{"compound": "film of kagome CoSn(0001) on cubic AgCl(110)", "method": "ML-r2SCAN+rVV10", "remark": "this method failed a lab check", "work of separation (WoS) [J/m²]": 1.67}
{"compound": "F-43m CuCl(110) on Fm-3m YH2(111)", "method": "ML-r2SCAN+rVV10", "remark": "this method failed a lab check", "work of separation (WoS) [J/m²]": 1.38}
{"compound": "film of tetragonal MnIr(101) on orthorhombic TiGe2(010)", "method": "ML-r2SCAN+rVV10", "remark": "this method failed a lab check", "work of separation (WoS) [J/m²]": 3.53}
{"compound": "Pm-3m LuMg(100) on P63/mmc MoTe2(0001)", "method": "ML-r2SCAN+rVV10", "remark": "this method failed a lab check", "work of separation (WoS) [J/m²]": 1.31}
{"compound": "F-43m BN(110) on P63/mcm Y5Ge3(0001)", "method": "ML-r2SCAN+rVV10", "remark": "this method failed a lab check", "work of separation (WoS) [J/m²]": 1.59}
{"compound": "film of zinc-blende AlSb(110) on rhombohedral PdCoO2(01-12)", "method": "ML-r2SCAN+rVV10", "remark": "this method failed a lab check", "work of separation (WoS) [J/m²]": 1.55}
{"compound": "P4/mmm TiAl(101) on P63/mmc WS2(0001), fit 2", "method": "ML-r2SCAN+rVV10", "remark": "this method failed a lab check", "work of separation (WoS) [J/m²]": 0.86}
{"compound": "P-62m Pd2Si(11-21) on Pnma Sr2Sn(100)", "method": "ML-r2SCAN+rVV10", "remark": "this method failed a lab check", "work of separation (WoS) [J/m²]": 1.57}
{"compound": "film of rhombohedral Ge4As2Te7(0001) on orthorhombic Bi2S3(100)", "method": "ML-r2SCAN+rVV10", "remark": "this method failed a lab check", "work of separation (WoS) [J/m²]": 0.29}
{"compound": "film of rock-salt MgO(100) on orthorhombic PtGe2(101)", "method": "ML-r2SCAN+rVV10", "remark": "this method failed a lab check", "work of separation (WoS) [J/m²]": 0.70}
{"compound": "film of cubic TiNiSn(110) on defect chalcopyrite ZnAl2Te4(001), fit 3", "method": "ML-r2SCAN+rVV10", "remark": "this method failed a lab check", "work of separation (WoS) [J/m²]": 1.57}
{"compound": "film of orthorhombic Bi2SiO5(100) on C49 ZrSi2(001)", "method": "ML-r2SCAN+rVV10", "remark": "this method failed a lab check", "work of separation (WoS) [J/m²]": 2.26}